# A fitted model's guesses for known or invented materials (not first-principles results)

[ML-r²SCAN+rVV10] (100) KIn5S8 surface [F-43m]: surface energy γ = 0.4 J m-2
[ML-DFT-r2SCAN] Ti3Pd4As4 [Immm], (011) surface: surface energy γ = 0.9 J m-2
[ML-DFT-r2SCAN] PtW/a-HfSiO4 stack (remark: a learned potential made the glass; this method failed a lab check): effective work function (EWF) = 4.8 eV
[ML-DFT-r2SCAN] NbVCP [P-6m2], neutral vacancy on the C sublattice, in the carbon-rich limit: energy of formation = 1.2 eV